Estimates, from a fitted model

Table. ML-estimated band-gap energy [eV].
Fe2.048Mg0.512Al0.26O4 (iron magnesium aluminum oxide), 2.1
Ho2IO2Cl (space group P4/nmm), 4.9
NaZn3Pd2Br11 (sodium zinc palladium bromide), 2.2
CeS0.9Se0.1F, 2.1
Bi1.25Ge0.75S, 0.44
ZrTl4O4 (zirconium thallium oxide), 2.2
K0.04Na0.96CuF3 (potassium sodium copper fluoride), 3.4
HoAgW2S8 (holmium silver tungsten sulfide), 1.6
Ca2ZnFeO6, 1.4
Cd0.9Li0.1O (cadmium lithium oxide), 2.7
Hg2Pt2O7 (mercury platinum oxide) (space group Fd-3m), 1.4
Zn5B2.55H0.45O9F, 3.8
Li3YBr6, 5.5
K2Hg6S7 (potassium mercury sulfide), 1.7
RbH2Br3O9, 5.2
CdGeP1.96N0.04, 1.7